The numbers that follow are not calculations or measurements: all are machine-learned estimates of what the specified method would give. Some random noise has been added.

As for a defect pair in SiGe with Se on the Ge sublattice next to B occupying one Si site, the binding energy (neutral pair relative to its separate neutral parts, positive if bound) with estimated HSE06 comes out at 1.4 eV.
Evaluating the segregation energy per dopant atom for a single Mo interstitial at the interface that Si(110) forms with NiSi2 (fluorite type) (remark: an idealized interface) with estimated r2SCAN gives -2.6 eV.
The estimated HSE06 number for the neutral-state binding energy of the W_Ge substitutional defect paired with one S atom in an interstitial position at nearest-neighbour distance in SiGe, ordered as zinc blende (the real alloy is random) is about 1.2 eV.
For the amorphous HfO1.22N0.52/SiGe(001) heterointerface hosting Ga at a site normally held by Si (remark: an idealized interface; a learned potential made the glass), the best-site segregation energy expected from estimated r2SCAN is about -0.17 eV.
Estimated r2SCAN puts the relaxed work of adhesion for the Pd(111)/Zr-ended aluminium diboride-type ZrB2(0001) junction incorporating Cl at 11.5 atoms per nm² (remark: not checked against measurements) at 0.2 J/m².
Method: estimated r2SCAN; property: segregation energy (minimum dopant energy over interface sites minus its energy within the semiconductor); structure: Ga substituting for Si in the interfacial region of YPt2 (relaxed from COD 2310882)/Si(110) (remark: an idealized interface); value: -1.0 eV.
The estimated r2SCAN number for the work of adhesion (energy per area to part the interface into relaxed surfaces, leaving the impurity where the energy is lower) of TiN(001) in contact with CoSi(001) (FeSi structure) across an interface containing N at a dose of 7.8e14 cm^-2 (remark: not checked against measurements) is about 1.3 J/m2.
As for a film of Fe(110) on rutile-type ZnF2(110) with an amount of O equivalent to 1/2 ML at the interface (remark: this method failed a lab check: a work of adhesion's change between two substrates), the relaxed separation work with estimated r2SCAN+rVV10 comes out at 0.92 J/m².
With the estimated HSE06 functional, the neutral-pair binding energy for one Ru atom in an interstitial position next to a single Se atom replacing O in SnO2 works out to 0.5 eV.
The predicted impurity-modified work of separation for Rh(111) on LiNbO3(11-20) (lithium niobate structure) with 1.2e15 O atoms per square centimetre between them (remark: this method failed a lab check: a work of adhesion's change between two substrates), using estimated r2SCAN+rVV10, is 0.53 J/m².
Estimated HSE06 pair binding energy for substitutional Cr on the Ge site paired with an interstitial W atom at nearest-neighbour distance in Ge (Fd-3m) (remark: all defects neutral): 2.8 eV.
